Estimates, from a fitted model

Columns: ML-estimated band gap [electron-volts]; ML-estimated Debye temperature Θ_D [kelvins]; ML-estimated Young's modulus [gigapascals]; ML-estimated incompressibility [GPa]; ML-estimated volume per atom [Å^3]
Fe2N2O5 | 2.21 370 69 58 11.69
Ag2ZnBaTe2F2 | 1.85 190 46.0 45.1 22.0
Ba0.03Sr1.97CuClO2 | 3.27 270 54 54 21.5
AgCo0.09Yb0.91O2 | 3.33 270 98 114 14.68
Cu4La4Rb2S9 | 2.10 260 70 49.6 23.4
ordered Mg0.75Zn0.25Sn0.25Ge0.75As2 | 1.24 290 72 62 24.5
Sm4S7 | 2.36 310 104 85 21.7
CoC2S1.96Br0.04N2 | 3.12 260 31.9 20.3 16.97
Fe11Si19 | 0.68 730 304 176 12.31
Cs1.92Rb0.08SnSe3 | 2.24 120 16.3 13.3 39.7
Cu0.85Co0.15BiSCl2 | 1.23 200 45.2 42.4 22.4
Pnma Ca1.78Co0.22SiO4 | 4.53 560 124 107 13.06
InSb0.17P0.83 | 0.95 270 78 64 26.8
CoYGd2O6 | 2.59 430 187 162 12.68
Zn0.98Be0.02Te | 2.35 230 61 51 27.9
MgGeSb1.88As0.12 | 0.85 240 52 49.7 30.0